## platinum tin oxide PtSn3O5 (space group C2/c), (101) face
ML-r2SCAN+rVV10 results
work function: 4.72 eV

## NiSnRu intermetallic (space group R-3c), (10-14) face
ML-DFT-r2SCAN results
work function: 4.56 eV

## niobium vanadium antimonide NbV2Sb (space group P42/mmc), (001) face
ML-DFT-r2SCAN results
work function: 3.86 eV

## PaTcGe (space group P-62m), (11-21) surface
ML-DFT-r2SCAN results
work function: 3.81 eV

## Al3W5Co2 intermetallic (space group P4/mmm), (103) face
ML-DFT-r2SCAN results
work function: 4.64 eV

## RhSn intermetallic (space group Pnma), (001) face
ML-DFT-r2SCAN results
work function: 4.31 eV

## Zr11BaAs6N9(301) surface (space group Imm2)
ML-DFT-r2SCAN results
work function: 3.69 eV

## IPt2(110) surface (space group I4/mmm)
ML-DFT-r2SCAN results
work function: 4.74 eV